| formula | method | remark | ΔE_form [eV atom⁻¹] |
|---|---|---|---|
| amorphous (Ta₂O₅)₀.₄₂(La₂O₃)₀.₃₆₆(SiO₂)₀.₁₄₃(SrO)₀.₀₇₁ | ML-r2SCAN meta-GGA | a learned potential made the glass | -3.29 |
| amorphous Si₅₉As₄₁ (at.%) | ML-r²SCAN+D3 | a learned potential made the glass | -0.29 |
| amorphous Si₀.₉₆Sc₀.₀₄O₁.₀₇N₀.₆ | ML-r2SCAN meta-GGA | a learned potential made the glass | -2.16 |
| amorphous Ge₂₈Te₆₃Se₉ (at.%) | ML-r²SCAN+D3 | a learned potential made the glass | 0.04 |
| amorphous Sb68Ta32 oxynitride with 39% N | ML-r2SCAN meta-GGA | a learned potential made the glass | -1.47 |
| amorphous Ta73Si17Sr10 oxide | ML-r2SCAN meta-GGA | a learned potential made the glass | -2.97 |
| amorphous Ge30As39Te15Se16 | ML-r²SCAN+D3 | a learned potential made the glass | 0.04 |
| amorphous Ge₁₇Se₂₃S₆₀ (at.%) | ML-r²SCAN+D3 | a learned potential made the glass | -0.08 |
| amorphous S₇₅Ge₂₅ | ML-r²SCAN+D3 | a learned potential made the glass | -0.19 |
| amorphous Ga₂₉Si₁₄Te₃₀Se₂₇ (at.%) | ML-r²SCAN+D3 | a learned potential made the glass | -0.32 |
| amorphous Si58Al35Y7 oxide | ML-r2SCAN meta-GGA | a learned potential made the glass | -3.03 |
| amorphous La42Si39Ta19 oxide | ML-r2SCAN meta-GGA | a learned potential made the glass | -3.30 |
| amorphous (Sc₂O₃)₀.₄₈₁(MgO)₀.₃₁₁(TiO₂)₀.₁₁₉(SiO₂)₀.₀₈₉ | ML-r2SCAN meta-GGA | a learned potential made the glass | -3.33 |
| amorphous (SiO₂)₀.₇₃₄(Al₂O₃)₀.₁₅₈(La₂O₃)₀.₁₀₈ | ML-r2SCAN meta-GGA | a learned potential made the glass | -3.11 |
| amorphous Si₀.₈₅Al₀.₁₅O₁.₃₈N₀.₃₇ | ML-r2SCAN meta-GGA | a learned potential made the glass | -2.46 |
| amorphous Si81Y15Ta4 oxynitride with 30% N | ML-r2SCAN meta-GGA | a learned potential made the glass | -2.39 |